Output of a DFT surrogate for known or invented materials (not calculations)

With ML-r²SCAN, we obtain for Ca3MgTi6Al3Ru9 [I4/mmm] a Drude plasma energy ħΩ_p of 2.7 eV.